Estimates for ideal, clean interfaces

1. orthorhombic V3B4 (110) deposited on orthorhombic VB (010): estimated r2SCAN+rVV10 work of separation 5.57 J/m²
2. Fm-3m Cs2TeCl6(111) on Fm-3m CdF2(111): estimated r2SCAN+rVV10 work of separation 0.34 J/m²
3. Fm-3m LaS(100) on Pm-3m ScAl3(111): estimated r2SCAN+rVV10 work of separation 1.34 J/m²
4. tetragonal ZrAl3 (001) deposited on MAX-phase Ti2GaN (0001): estimated r2SCAN+rVV10 work of separation 4.12 J/m²
5. hexagonal Sr (0001) deposited on wurtz-stannite Cu2ZnSiS4 (010): estimated r2SCAN+rVV10 (remark: this method failed a lab check: work of separation) work of separation 0.95 J/m²
6. cubic Nb3Pt (100) deposited on monoclinic HfSe3 (001): estimated r2SCAN+rVV10 (remark: this method failed a lab check: work of separation) work of separation 2.29 J/m²
7. hexagonal Re (0001) deposited on orthorhombic Ta3N5 (001): estimated r2SCAN+rVV10 (remark: this method failed a lab check: work of separation) work of separation 2.9 J/m²
8. tetragonal SrS2 (001) deposited on orthorhombic Rh2S3 (100): estimated r2SCAN+rVV10 work of separation 1.21 J/m²
9. trigonal TiSe2 (0001) deposited on trigonal V6C5 (0001): estimated r2SCAN+rVV10 work of separation 0.72 J/m²
10. P63/mmc Sr(10-11) on R-3m RbLuSe2(10-11): estimated r2SCAN+rVV10 (remark: this method failed a lab check: work of separation) work of separation 0.49 J/m²
11. La (001)/O-ended delafossite-type PdCoO2 (0001): estimated r2SCAN+rVV10 (remark: this method has passed no lab check, and failed one on pairs that react) work of separation 5.23 J/m²
12. cubic ZrRu (110) deposited on fcc Cu (110): estimated r2SCAN+rVV10 work of separation 3.47 J/m²
13. cubic ScAl3 (100) deposited on hexagonal Hf5Ge3 (10-10): estimated r2SCAN+rVV10 work of separation 3.32 J/m²
14. hexagonal LiO (0001) deposited on rhombohedral MoS2 (0001): estimated r2SCAN+rVV10 work of separation 0.45 J/m²
15. rhombohedral B13C2 (0001) deposited on hexagonal LiPd (10-11): estimated r2SCAN+rVV10 work of separation 3.55 J/m²
16. R-3m Bi(0001) on Fm-3m TiC(100): estimated r2SCAN+rVV10 work of separation 0.62 J/m²